Properties predicted by machine learning for possibly hypothetical materials

Compound, Space group, Method, Remark, Result
Fe₂O₆SSe, "Cm, monoclinic", ML-r2SCAN+U, -, E_f -1.39 eV atom⁻¹
Ta2Ti14SiAg7, Cmcm, ML-r2SCAN, -, average linear thermal expansion coefficient at 300 K 9.6 ×10⁻⁶ K⁻¹
Bi₅La₃O₁₂, "P-1, triclinic", ML-HSE06, -, electronic contribution to the dielectric constant 4.52
Br₄IPa, "I4/m, tetragonal", ML-r2SCAN+rVV10, -, hole effective mass mh* 2.57 m0
Ga₂InS₆Y(01-11) surface, "P3₁, trigonal", ML-r2SCAN, -, surface energy per unit area 0.47 J/m2
CoNi₆Pt₅, "Immm, orthorhombic", ML-r2SCAN, -, estimated electronic band gap 0.00 eV
melt-quenched amorphous Zr₀.₃₉Hf₀.₃₉B₀.₂₂O₁.₈₉, -, ML-r2SCAN, a learned potential made the glass, low-frequency dielectric constant 17.7
Li2Al2Mo3TeO16, Cmm2, ML-r2SCAN, -, r2SCAN-calculated ε_inf 4.64